compound, symmetry, method, remark, estimated VBM–CBM gap [eV]
SmMnAlGe, Cmcm, ML-r2SCAN, 4f levels left out, 0.00
MgV7, P4/mbm, ML-r2SCAN, -, 0.00
Zn5InNi3Ag, P3m1, ML-r2SCAN, -, 0.00
LaVN2, I-42d, ML-r2SCAN, -, 0.00
In2SnTe, R3m, ML-r2SCAN+rVV10, -, 0.00
Na8In8Si7Te8PdO48, Pm, ML-r2SCAN+rVV10, -, 1.85
Sr4PdCu2Ga, R-3m, ML-r2SCAN, -, 0.00
LuPdAs, P-62m, ML-r2SCAN, -, 0.00